A fitted model's guesses for known or invented materials (not simulated directly):

With ML-r2SCAN+rVV10, we obtain for the (100) RbTlAu$_2$Se$_2$ surface [Amm2] a specific surface energy of 0.31 J m⁻².
Calculations on largely disordered CdSc on amorphous Al2O3 with ML-DFT (r2SCAN) (remark: a learned potential made the glass; this method failed a lab check) yield a metal gate effective work function of 3.41 eV.
With ML-DFT (r2SCAN), we obtain for CdTe(110) contacted by Ta$_5$Si$_3$ an energy per unit interface area of 1.52 J m⁻².
With ML-r2SCAN+U, we obtain for SrCu3Ge4O12 [P2/m] a B$_0$ of 94 GPa.